compound  symmetry  theory  bulk modulus B_0 [GPa]
TaSmS2  I41/amd  ML-r2SCAN+rVV10  125